Estimates, from a fitted model

Columns: ML-estimated bandgap [eV]; ML-estimated bulk modulus [gigapascals]; ML-estimated Young's modulus [GPa]; ML-estimated Debye temperature Θ_D [K]; ML-estimated formation enthalpy [eV/atom]
BaZnGeO4: 4.9 80 90 343 -2.4
Cs5Dy2Ag3Ge3S13: 2.6 26.4 33.5 184 -1.2
BaAl$_2$Se$_4$: 4.2 31.9 46.4 226 -1.6
Li3CdGeP3: 1.8 51 81 382 -0.52
MgSi$_2$: 0.77 63 80 462 -0.03
TaMg$_2$N$_3$: 2.4 174 292 544 -1.3
SrHf$_{0.72}$Ti$_{0.28}$O$_3$: 3.8 157 246 485 -3.6
RbSbSe$_6$: 1.6 14.8 21.4 147 -0.41
Al$_{0.87}$Ga$_{0.13}$N: 5.5 204 305 875 -1.5
CsGa$_2$Cl$_7$: 6.0 10.4 14.5 148 -1.6
GaP$_{0.86}$Sb$_{0.14}$: 1.9 82 124 402 -0.45
B$_{0.19}$Ga$_{0.81}$As: 1.5 85 126 363 -0.32
CsHf$_{1.5}$Mo$_{0.5}$O$_6$: 3.1 86 111 309 -2.9
Tl$_2$Se$_{0.8}$O$_{0.2}$: 0.56 19.7 23.7 102 -0.35
Ge$_{0.07}$Pb$_{0.93}$Se: 0.23 51 66 169 -0.48
Cd$_2$Hg$_2$BeTe$_5$: 1.0 43.4 43.8 160 -0.33
NiCl1.2Br0.8: 3.0 22.6 32.5 194 -0.9
Er$_4$FeBiSe$_5$O$_{13}$: 2.5 82 85 288 -2.2
In$_{1.9}$Sn$_{0.1}$O$_3$: 3.7 175 169 418 -1.9
In$_{0.96}$Ga$_{0.04}$As: 0.44 59 72 245 -0.29
PbSb$_2$B$_2$O$_7$ (No. 155): 3.4 46.0 64 288 -1.9
Mg$_2$VN$_3$ (No. 186): 2.5 118 158 617 -1.1
Cs2KBiS3: 2.3 15.2 20.3 139 -1.1
HSb(PO$_4$)$_2$: 4.7 32.9 63 383 -2.0